Predictions of a model fitted to DFT for real and hypothetical materials:

| Crystal | Method | γ_int [J/m^2] |
|---|---|---|
| PtGe2/Ga2AsSb(110) interface | ML-DFT (r2SCAN) | 0.50 |